Pd2Si in C2/m | ML-DFT-r2SCAN | solar absorptance at zero transmittance: 41.5 %